Output of a DFT surrogate for known or invented materials (not first-principles results).

- amorphous In$_{32}$Pb$_{28}$S$_7$Se$_{33}$: ML-r2SCAN meta-GGA (remark: a learned potential made the glass) static dielectric constant ε$_0$ 27.5
- amorphous Ge$_{20}$Si$_{65}$Te$_{15}$: ML-r2SCAN meta-GGA (remark: a learned potential made the glass) static dielectric constant ε$_0$ 16.5
- amorphous Zn$_{0.47}$Sn$_{0.34}$Mg$_{0.19}$O$_{1.34}$: ML-r2SCAN meta-GGA (remark: a learned potential made the glass) static dielectric constant ε$_0$ 13.7
- amorphous Al14As10Se57Te19: ML-r2SCAN meta-GGA (remark: a learned potential made the glass) static dielectric constant ε$_0$ 14.8
- amorphous HfSiO$_x$N$_y$ (Hf:Si = 68:32, O:N = 94:6): ML-r2SCAN meta-GGA (remark: a learned potential made the glass) static dielectric constant ε$_0$ 13.3
- amorphous Sn$_{0.56}$B$_{0.34}$Ga$_{0.1}$O$_{1.78}$: ML-r2SCAN meta-GGA (remark: a learned potential made the glass) static dielectric constant ε$_0$ 11.1
- amorphous As$_{20}$Ge$_{44}$Se$_{22}$Te$_{14}$: ML-r2SCAN meta-GGA (remark: a learned potential made the glass) static dielectric constant ε$_0$ 21.6
- amorphous Ta32Al26Hf25La17 oxide: ML-r2SCAN meta-GGA (remark: a learned potential made the glass) static dielectric constant ε$_0$ 17.3
- amorphous Zn46Zr26Sn20In8 oxide: ML-r2SCAN meta-GGA (remark: a learned potential made the glass) static dielectric constant ε$_0$ 17.0
- amorphous Si$_{0.38}$La$_{0.35}$Ga$_{0.18}$P$_{0.09}$O$_{1.78}$: ML-r2SCAN meta-GGA (remark: a learned potential made the glass) static dielectric constant ε$_0$ 11.6
- amorphous Al45Si30Y25 oxynitride with 9% N: ML-r2SCAN meta-GGA (remark: a learned potential made the glass) static dielectric constant ε$_0$ 9.8
- amorphous SiAlO$_x$N$_y$ (Si:Al = 97:3, O:N = 85:15): ML-r2SCAN meta-GGA (remark: a learned potential made the glass) static dielectric constant ε$_0$ 4.48